Estimates for ideal, clean interfaces

compound, functional, work of separation (WoS) [J m-2]
film of trigonal Se(101̄0) on orthorhombic Cs₂S₃(110), ML-estimated r2SCAN+rVV10, 0.25